Estimates for ideal, clean interfaces

Calculations on cubic TbHg(111) deposited on fcc Ag(111) with ML-estimated r2SCAN+rVV10 yield a work per unit area to separate the interface into two free surfaces of 1.95 J m⁻².

With ML-estimated r2SCAN+rVV10, we obtain for fcc Au(100) deposited on cubic HfW2(111) a work per unit area to separate the interface into two free surfaces of 4.42 J m⁻².

Calculations on Pnma HfSi(210) on P63/mmc Mg(10-11) with ML-estimated r2SCAN+rVV10 yield a work per unit area to separate the interface into two free surfaces of 1.74 J m⁻².

Calculations on tetragonal MoSi2(001) deposited on orthorhombic V2B3(010) with ML-estimated r2SCAN+rVV10 yield a work per unit area to separate the interface into two free surfaces of 4.42 J m⁻².

With ML-estimated r2SCAN+rVV10, we obtain for P42/nmc Nb4O5(100) on Ia-3 AgSbF6(110) (remark: this method failed a lab check: work of separation) a work per unit area to separate the interface into two free surfaces of 3.86 J m⁻².

Calculations on cubic DyH2(111) deposited on hexagonal Ta4AlC3(0001) with ML-estimated r2SCAN+rVV10 yield a work per unit area to separate the interface into two free surfaces of 2.51 J m⁻².

With ML-estimated r2SCAN+rVV10, we obtain for cubic Nb3Al2C(110) deposited on pyrochlore Gd2Sn2O7(110) (remark: this method failed a lab check: work of separation) a work per unit area to separate the interface into two free surfaces of 2.22 J m⁻².

Calculations on tetragonal TiAl(110) deposited on orthorhombic TiGe2(111) with ML-estimated r2SCAN+rVV10 yield a work per unit area to separate the interface into two free surfaces of 2.7 J m⁻².

Calculations on Im-3m W(110) on R-3m RbPrSe2(10-11) with ML-estimated r2SCAN+rVV10 (remark: this method failed a lab check: work of separation) yield a work per unit area to separate the interface into two free surfaces of 1.1 J m⁻².

With ML-estimated r2SCAN+rVV10, we obtain for cubic Nb3Sn(110) deposited on spinel MgSc2S4(110) (remark: this method failed a lab check: work of separation) a work per unit area to separate the interface into two free surfaces of 2.17 J m⁻².

Calculations on orthorhombic LaScO3(100) deposited on rhombohedral BiFeO3(11-20) with ML-estimated r2SCAN+rVV10 yield a work per unit area to separate the interface into two free surfaces of 2.85 J m⁻².

With ML-estimated r2SCAN+rVV10, we obtain for antifluorite Rh2P(110) deposited on body-centered tetragonal In(110) a work per unit area to separate the interface into two free surfaces of 2.53 J m⁻².

With ML-estimated r2SCAN+rVV10, we obtain for antiperovskite Ti3InN(111) deposited on orthorhombic Ag2SO4(001) (remark: this method failed a lab check: work of separation) a work per unit area to separate the interface into two free surfaces of 2.73 J m⁻².

With ML-estimated r2SCAN+rVV10, we obtain for rock-salt PaN(111) deposited on cubic Fe3O4(100) a work per unit area to separate the interface into two free surfaces of 3.55 J m⁻².

With ML-estimated r2SCAN+rVV10, we obtain for the Pb(111)/MoO2(010) (tugarinovite structure) interface (remark: this method has passed no lab check, and failed one on pairs that react) a reversible work per unit area to separate the interface into two free surfaces of 0.51 J m⁻².

Calculations on tetragonal HfO2(001) deposited on tetragonal SnF4(001) with ML-estimated r2SCAN+rVV10 yield a work per unit area to separate the interface into two free surfaces of 0.39 J m⁻².